Rough figures, taken from calculations and perturbed at random.

The approximate DFT (r2SCAN) prediction for the donor level (0/+) above Ev of the complex formed by a W atom occupying a Hf lattice site and a Mg atom occupying a Hf lattice site (WHf–MgHf) in hafnium zirconate (#7, chemically ordered alloy) is 0.04 eV.
Result for S on Si's site next to Se on Si's site in diamond cubic Si (Fd-3m), approximate DFT (r2SCAN) level, donor level (0/+) above Ev: 0.5 eV.
For the complex formed by a N atom occupying an O lattice site and an Al atom occupying a Si lattice site (NO–AlSi) in zirconium(IV) silicate (#141) (remark: Al_Si–N_O(+4) has rearranged away from the named sites), we find the approximate hybrid DFT (HSE06) transition level (3+/4+) above Ev to be 1.4 eV.
With approximate hybrid DFT (HSE06), the acceptor ionization energy (-/0) for the complex formed by a Zn atom occupying a Ga lattice site and a Li atom occupying a Ga lattice site (ZnGa–LiGa) in gallium mononitride (remark: the host may rearrange around Li_Ga–Zn_Ga(0)) is 1.28 eV.
The approximate hybrid DFT (HSE06) data give the transition level (+/3+) above Ev for C on O's site next to N on O's site in HfZrO4 (Pc, an ordered alloy) (remark: a level of C_O–N_O may be missing) as about 3.0 eV.
